the In$_{0.1875}$Al$_{0.75}$Ga$_{0.0625}$As$_{0.1875}$P$_{0.8125}$/Al$_{0.8125}$Ga$_{0.1875}$As heterojunction on GaAs(001) was studied in ML-HSE06 + spin-orbit coupling (remark: this method failed a lab check), where its CBO (Al$_{0.8125}$Ga$_{0.1875}$As − In$_{0.1875}$Al$_{0.75}$Ga$_{0.0625}$As$_{0.1875}$P$_{0.8125}$) equals 0.26 eV.
Within ML-HSE06 + spin-orbit coupling, In0.5625Ga0.4375As/In0.75Al0.125Ga0.125As on In0.375Al0.625As(110) (remark: this method failed a lab check) is found to have a CBO (In$_{0.75}$Al$_{0.125}$Ga$_{0.125}$As − In$_{0.5625}$Ga$_{0.4375}$As) of 0.06 eV.
Within ML-HSE06 + spin-orbit coupling, Al0.75Ga0.25As/AlAs on GaAs0.375P0.625(001) (remark: this method failed a lab check) is found to have a CBO (AlAs − Al$_{0.75}$Ga$_{0.25}$As) of -0.15 eV.
Within ML-HSE06 + spin-orbit coupling, InAs/In0.3125Ga0.6875As0.1875Sb0.8125 on In0.0625Ga0.9375Sb(001) (remark: this method failed a lab check) is found to have a CBO (In$_{0.3125}$Ga$_{0.6875}$As$_{0.1875}$Sb$_{0.8125}$ − InAs) of 0.57 eV.
InP/GaAs0.25Sb0.75 on GaSb(001) was studied in ML-HSE06 + spin-orbit coupling (remark: this method failed a lab check), where its CBO (GaAs$_{0.25}$Sb$_{0.75}$ − InP) equals 0.13 eV.
the In$_{0.375}$Al$_{0.25}$Ga$_{0.375}$As$_{0.375}$Sb$_{0.625}$/AlP$_{0.5625}$Sb$_{0.4375}$ heterojunction on In$_{0.5625}$Al$_{0.4375}$As(001) was studied in ML-HSE06 + spin-orbit coupling (remark: this method failed a lab check), where its CBO (AlP$_{0.5625}$Sb$_{0.4375}$ − In$_{0.375}$Al$_{0.25}$Ga$_{0.375}$As$_{0.375}$Sb$_{0.625}$) equals -0.09 eV.
the AlAs$_{0.8125}$Sb$_{0.1875}$/Al$_{0.1875}$Ga$_{0.8125}$As$_{0.875}$P$_{0.125}$ heterojunction on Ge(001) was studied in ML-HSE06 + spin-orbit coupling (remark: this method failed a lab check), where its CBO (Al$_{0.1875}$Ga$_{0.8125}$As$_{0.875}$P$_{0.125}$ − AlAs$_{0.8125}$Sb$_{0.1875}$) equals 0.11 eV.
the GaAs/Cd$_{0.25}$Mg$_{0.75}$S heterojunction on Si$_{0.25}$Ge$_{0.75}$(001) was studied in ML-HSE06 + spin-orbit coupling (remark: this method failed a lab check), where its CBO (Cd$_{0.25}$Mg$_{0.75}$S − GaAs) equals 0.15 eV.
the In$_{0.5}$Ga$_{0.5}$As/In$_{0.6875}$Ga$_{0.3125}$As$_{0.0625}$P$_{0.9375}$ heterojunction on InP(001) was studied in ML-HSE06 + spin-orbit coupling (remark: this method failed a lab check), where its CBO (In$_{0.6875}$Ga$_{0.3125}$As$_{0.0625}$P$_{0.9375}$ − In$_{0.5}$Ga$_{0.5}$As) equals 0.34 eV.
the CdSe/In$_{0.9375}$Al$_{0.0625}$As heterojunction on InP(001) was studied in ML-HSE06 + spin-orbit coupling (remark: this method failed a lab check), where its CBO (In$_{0.9375}$Al$_{0.0625}$As − CdSe) equals -0.04 eV.
the In$_{0.5}$Ga$_{0.5}$As/MgSe$_{0.6875}$Te$_{0.3125}$ heterojunction on InP(001) was studied in ML-HSE06 + spin-orbit coupling (remark: this method failed a lab check), where its CBO (MgSe$_{0.6875}$Te$_{0.3125}$ − In$_{0.5}$Ga$_{0.5}$As) equals 1.10 eV.
the Si$_{0.8125}$Ge$_{0.1875}$/Si$_{0.5}$Ge$_{0.5}$ heterojunction on Si(001) was studied in ML-HSE06 + spin-orbit coupling (remark: this method failed a lab check), where its CBO (Si$_{0.5}$Ge$_{0.5}$ − Si$_{0.8125}$Ge$_{0.1875}$) equals 0.12 eV.
the GaAs$_{0.5}$Sb$_{0.5}$/In$_{0.5}$Al$_{0.5}$As$_{0.75}$P$_{0.25}$ heterojunction on InP(001) was studied in ML-HSE06 + spin-orbit coupling (remark: this method failed a lab check), where its CBO (In$_{0.5}$Al$_{0.5}$As$_{0.75}$P$_{0.25}$ − GaAs$_{0.5}$Sb$_{0.5}$) equals 0.14 eV.
the Hg$_{0.6875}$Zn$_{0.3125}$Se$_{0.75}$Te$_{0.25}$/MgSe$_{0.875}$Te$_{0.125}$ heterojunction on In$_{0.875}$Al$_{0.125}$As(001) was studied in ML-HSE06 + spin-orbit coupling (remark: this method failed a lab check), where its CBO (MgSe$_{0.875}$Te$_{0.125}$ − Hg$_{0.6875}$Zn$_{0.3125}$Se$_{0.75}$Te$_{0.25}$) equals 1.68 eV.
Within ML-HSE06 + spin-orbit coupling, GaAs/AlSb on InAs(110) (remark: this method failed a lab check) is found to have a CBO (AlSb − GaAs) of 1.26 eV.
Within ML-HSE06 + spin-orbit coupling, the In$_{0.4375}$Ga$_{0.5625}$As/AlAs$_{0.4375}$P$_{0.5625}$ heterojunction on GaAs(110) (remark: this method failed a lab check) is found to have a CBO (AlAs$_{0.4375}$P$_{0.5625}$ − In$_{0.4375}$Ga$_{0.5625}$As) of 0.22 eV.
the In$_{0.9375}$Ga$_{0.0625}$As/In$_{0.5}$Al$_{0.5}$As$_{0.8125}$P$_{0.1875}$ heterojunction on InP(001) was studied in ML-HSE06 + spin-orbit coupling (remark: this method failed a lab check), where its CBO (In$_{0.5}$Al$_{0.5}$As$_{0.8125}$P$_{0.1875}$ − In$_{0.9375}$Ga$_{0.0625}$As) equals 0.77 eV.
the In$_{0.4375}$Ga$_{0.5625}$As$_{0.625}$P$_{0.375}$/Al$_{0.25}$Ga$_{0.75}$As$_{0.5625}$Sb$_{0.4375}$ heterojunction on In$_{0.125}$Al$_{0.875}$As(110) was studied in ML-HSE06 + spin-orbit coupling (remark: this method failed a lab check), where its CBO (Al$_{0.25}$Ga$_{0.75}$As$_{0.5625}$Sb$_{0.4375}$ − In$_{0.4375}$Ga$_{0.5625}$As$_{0.625}$P$_{0.375}$) equals 0.38 eV.
the GaP/Si$_{0.59375}$Ge$_{0.40625}$ heterojunction on Si(001) was studied in ML-HSE06 + spin-orbit coupling (remark: this method failed a lab check), where its CBO (Si$_{0.59375}$Ge$_{0.40625}$ − GaP) equals -0.26 eV.
Within ML-HSE06 + spin-orbit coupling, the In$_{0.1875}$Al$_{0.8125}$As$_{0.0625}$P$_{0.9375}$/Al$_{0.8125}$Ga$_{0.1875}$As heterojunction on InP(001) (remark: this method failed a lab check) is found to have a CBO (Al$_{0.8125}$Ga$_{0.1875}$As − In$_{0.1875}$Al$_{0.8125}$As$_{0.0625}$P$_{0.9375}$) of 0.27 eV.
Within ML-HSE06 + spin-orbit coupling, In0.125Al0.875N/ZnO on AlN(0001) (remark: this method failed a lab check) is found to have a CBO (ZnO − In$_{0.125}$Al$_{0.875}$N) of -1.02 eV.
the MgS$_{0.625}$Te$_{0.375}$/GaAs heterojunction on InP(001) was studied in ML-HSE06 + spin-orbit coupling (remark: this method failed a lab check), where its CBO (GaAs − MgS$_{0.625}$Te$_{0.375}$) equals -0.94 eV.
Within ML-HSE06 + spin-orbit coupling, the AlSb/Al$_{0.875}$Ga$_{0.125}$Sb heterojunction on InAs(001) (remark: this method failed a lab check) is found to have a CBO (Al$_{0.875}$Ga$_{0.125}$Sb − AlSb) of 0.01 eV.
Within ML-HSE06 + spin-orbit coupling, InAs/Al0.0625Ga0.9375As0.1875P0.8125 on GaAs(001) (remark: this method failed a lab check) is found to have a CBO (Al$_{0.0625}$Ga$_{0.9375}$As$_{0.1875}$P$_{0.8125}$ − InAs) of 0.73 eV.